Approximate values from a learned model for known or invented materials (not first-principles results).

Task: estimate the ML-r2SCAN+rVV10 result for NbFeNiAs in P42/mmc.
Answer: estimated band gap 0.00 eV

Task: estimate the ML-r2SCAN+rVV10 result for C9H15Nb5O3 in P-1.
Answer: estimated band gap 1.05 eV

Q: What does ML-r2SCAN+U give for FeMoO3 in Cmce?
A: The estimated band gap is 1.66 eV.

Task: estimate the ML-r2SCAN+rVV10 result for H5C3SO2F5 in P21/c.
Answer: estimated band gap 6.02 eV

Task: estimate the ML-r²SCAN result for CaSnP2 in P-4m2.
Answer: estimated band gap 0.51 eV

Task: estimate the ML-r2SCAN+rVV10 result for Zr8Si7Sb8POs16 in P312.
Answer: estimated band gap 0.00 eV

Task: estimate the ML-TASK result for Lu2O2(HfO3) in Cmcm.
Answer: estimated band gap 5.95 eV

Task: estimate the ML-r²SCAN result for HfSc3N2As2 in P3m1.
Answer: estimated band gap 0.00 eV